A fitted model's guesses for materials that may not exist:

According to ML-r²SCAN, Zr2Ir3Pt3 [Pmmm] has a shear elastic modulus of 149 GPa.
According to ML-r²SCAN+rVV10, Zr3O3N2 [Cmcm] has a shear elastic modulus of 75 GPa.
According to ML-r²SCAN, CaCdSi3O8 [P-1] has a shear elastic modulus of 41.2 GPa.
At the ML-r²SCAN+rVV10 level, triclinic Al3 Rh1 S2 Se4 [P1] shows a shear elastic modulus of 26.1 GPa.
According to ML-r²SCAN, orthorhombic As3 Hf1 Nb1 [Cmcm] has a shear elastic modulus of 73 GPa.
At the ML-r²SCAN level, orthorhombic Al1 Ca2 Zn1 [Amm2] shows a shear elastic modulus of 20.4 GPa.
According to ML-r²SCAN+U+rVV10, orthorhombic Ba2 F6 Ni1 [Pbca] has a shear elastic modulus of 29.4 GPa.
At the ML-r²SCAN+D4 level, tetragonal Al3 Cd4 Cu3 Mg1 Se17 Zn6 [I-4] shows a shear elastic modulus of 23.8 GPa.